Values estimated by a neural network for possibly hypothetical materials (not first-principles results)

Formula  Space group  Theory  Result
Cs2I8Zn3  P4/nmm, #129  ML-r²SCAN+rVV10 and r²SCAN  position of the strongest infrared absorption band 163 cm-1
Ag4Al8Zr  I4/mmm, #139  ML-DFT (r2SCAN)  interband part of Im ε(ω) at a photon energy of 1 eV 51.1